Surrogate-model predictions for real and hypothetical materials (not calculations):

ML-r2SCAN+rVV10 predicts that cubic ordered GaP0.25As0.75 (space group P-43m) has a F_vib including zero-point energy at 100 K of 33.7 meV per atom.

ML-r2SCAN+rVV10 predicts that rhombohedral SrLa2Te4 (space group R-3m) has a F_vib including zero-point energy at 100 K of 8.1 meV per atom.

ML-r2SCAN+U predicts that triclinic BiNiSe3 (space group P-1) has a F_vib including zero-point energy at 100 K of 17.0 meV per atom.

ML-DFT (r2SCAN) gives orthorhombic Ca2PBr (space group P212121) a F_vib including zero-point energy at 100 K of 26.6 meV per atom.